Machine-learning estimates, not calculations

Task: estimate the ML-estimated r2SCAN+rVV10 result for MgCu2-type HfMo2(111) covered by monoclinic Pt3Si(110).
Answer: work per unit area to separate the interface into two free surfaces 5.6 J m-2

Task: estimate the ML-estimated r2SCAN+rVV10 result for Fm-3m Al(110) on Pnnm CaCl2(100) (remark: this method failed a lab check: work of separation).
Answer: work per unit area to separate the interface into two free surfaces 0.3 J m-2

Task: estimate the ML-estimated r2SCAN+rVV10 result for orthorhombic Ag3AsS4(110) covered by orthorhombic TiP2S6(110).
Answer: work per unit area to separate the interface into two free surfaces 0.3 J m-2

Task: estimate the ML-estimated r2SCAN+rVV10 result for TaN(11-20) [P-6m2] covered by hexagonal WC(10-11).
Answer: work per unit area to separate the interface into two free surfaces 4.5 J m-2

Task: estimate the ML-estimated r2SCAN+rVV10 result for tetragonal FePt(100) covered by ζ-Fe2N-type V2C(110).
Answer: work per unit area to separate the interface into two free surfaces 5.1 J m-2

Q: What does ML-estimated r2SCAN+rVV10 give for orthorhombic AlTaO4(010) covered by body-centered cubic K(110) (remark: this method failed a lab check: work of separation)?
A: The work per unit area to separate the interface into two free surfaces is 0.7 J m-2.

Task: estimate the ML-estimated r2SCAN+rVV10 result for B3 AlSb(110) covered by orthorhombic IrSi(010) (remark: this method failed a lab check: work of separation).
Answer: work per unit area to separate the interface into two free surfaces 2 J m-2

Task: estimate the ML-estimated r2SCAN+rVV10 result for TiSi2(021) [Cmcm] covered by orthorhombic Ni2Si(001).
Answer: work per unit area to separate the interface into two free surfaces 3.6 J m-2

Task: estimate the ML-estimated r2SCAN+rVV10 result for Pm-3m YZn(100) on P63/mmc Dy(10-10).
Answer: work per unit area to separate the interface into two free surfaces 2.4 J m-2

Q: What does ML-estimated r2SCAN+rVV10 give for tetragonal MoO2(100) covered by γ-Ni(110)?
A: The work per unit area to separate the interface into two free surfaces is 1.6 J m-2.

Task: estimate the ML-estimated r2SCAN+rVV10 result for a W(110) coating on Mo-terminated Mo3Si(110) (remark: this method has passed no lab check, and failed one on pairs that react).
Answer: reversible work per unit area to separate the interface into two free surfaces 5.2 J m-2

Task: estimate the ML-estimated r2SCAN+rVV10 result for P4/mbm Mo3B2(201) on P21/c SrBiO3(010) (remark: this method failed a lab check: work of separation).
Answer: work per unit area to separate the interface into two free surfaces 3.2 J m-2

Q: What does ML-estimated r2SCAN+rVV10 give for α-Ge3N4(10-10) covered by body-centered cubic Nb(110) (remark: this method failed a lab check: work of separation)?
A: The work per unit area to separate the interface into two free surfaces is 4.4 J m-2.

Q: What does ML-estimated r2SCAN+rVV10 give for orthorhombic RuSb2(110) covered by hexagonal PdTe(10-11) (remark: this method failed a lab check: work of separation)?
A: The work per unit area to separate the interface into two free surfaces is 1.1 J m-2.

Q: What does ML-estimated r2SCAN+rVV10 give for orthorhombic Pb2OClF(010) covered by cubic BeS(110)?
A: The work per unit area to separate the interface into two free surfaces is 0.4 J m-2.

Task: estimate the ML-estimated r2SCAN+rVV10 result for tetragonal Mo3B2(110) covered by body-centered cubic Ta(110).
Answer: work per unit area to separate the interface into two free surfaces 5.7 J m-2

Task: estimate the ML-estimated r2SCAN+rVV10 result for C2/m Ni3Sn4(20-1) on Fd-3m Y2Ti2O7(110) (remark: this method failed a lab check: work of separation).
Answer: work per unit area to separate the interface into two free surfaces 0.7 J m-2

Task: estimate the ML-estimated r2SCAN+rVV10 result for Fm-3m TaN(100) on P21/m Zn3Mo2O9(101) (remark: this method failed a lab check: work of separation).
Answer: work per unit area to separate the interface into two free surfaces 1.5 J m-2

Task: estimate the ML-estimated r2SCAN+rVV10 result for CaCu5-type YCo5(0001) covered by cubic NiMnSb(111).
Answer: work per unit area to separate the interface into two free surfaces 3.9 J m-2

Q: What does ML-estimated r2SCAN+rVV10 give for monoclinic YNbO4(010) covered by orthorhombic Y3Ge5(010) (remark: this method failed a lab check: work of separation)?
A: The work per unit area to separate the interface into two free surfaces is 1 J m-2.

Q: What does ML-estimated r2SCAN+rVV10 give for P63/mmc Zr(10-11) on P63/mmc NiSb(0001)?
A: The work per unit area to separate the interface into two free surfaces is 4 J m-2.

Task: estimate the ML-estimated r2SCAN+rVV10 result for rhombohedral BiFeO3(11-20) covered by face-centered cubic Pt(110) (remark: this method failed a lab check: work of separation).
Answer: work per unit area to separate the interface into two free surfaces 2 J m-2

Q: What does ML-estimated r2SCAN+rVV10 give for tetragonal GeO2(100) covered by NaCl-type TbAs(100) (remark: this method failed a lab check: work of separation)?
A: The work per unit area to separate the interface into two free surfaces is 1 J m-2.

Task: estimate the ML-estimated r2SCAN+rVV10 result for L12 ScRh3(111) covered by cubic LaH2(110).
Answer: work per unit area to separate the interface into two free surfaces 2.1 J m-2

Q: What does ML-estimated r2SCAN+rVV10 give for orthorhombic Sr2PdO3(001) covered by tetragonal TlInSe2(100)?
A: The work per unit area to separate the interface into two free surfaces is 0.4 J m-2.

Task: estimate the ML-estimated r2SCAN+rVV10 result for trigonal CaCd2Sb2(0001) covered by tetragonal CdAs2(100).
Answer: work per unit area to separate the interface into two free surfaces 0.9 J m-2

Q: What does ML-estimated r2SCAN+rVV10 give for tetragonal CuInSe2(110) covered by cubic YZn(110) (remark: this method failed a lab check: work of separation)?
A: The work per unit area to separate the interface into two free surfaces is 1.9 J m-2.

Q: What does ML-estimated r2SCAN+rVV10 give for Fd-3m PrPt2(110) on Fd-3m Ge(110) (remark: this method failed a lab check: work of separation)?
A: The work per unit area to separate the interface into two free surfaces is 2.6 J m-2.

Q: What does ML-estimated r2SCAN+rVV10 give for tetragonal MoO2(100) covered by CaCu5-type YCo5(10-10)?
A: The work per unit area to separate the interface into two free surfaces is 2.4 J m-2.

Q: What does ML-estimated r2SCAN+rVV10 give for body-centered cubic Mo(111) covered by cubic AuZn(110)?
A: The work per unit area to separate the interface into two free surfaces is 3.5 J m-2.

Task: estimate the ML-estimated r2SCAN+rVV10 result for tetragonal Hf2Ge(112) covered by CsCl-type HoMg(110).
Answer: work per unit area to separate the interface into two free surfaces 2.7 J m-2

Q: What does ML-estimated r2SCAN+rVV10 give for tetragonal ZnSnAs2(110) covered by hexagonal Re(10-10) (remark: this method failed a lab check: work of separation)?
A: The work per unit area to separate the interface into two free surfaces is 2.5 J m-2.